Estimated by a model fitted to DFT

Compound & System & Theory & Result \\
\hline
diamond & nearest-neighbour pair of the Cd_C substitutional defect and substitutional N on the C site & ML-predicted HSE06 & binding energy with pair and constituents neutral 5.39 eV \\
4H-SiC & nearest-neighbour configuration of Al occupying one Si site and the Cu_i defect & ML-HSE06 & binding energy evaluated at the valence band's top 0.69 eV \\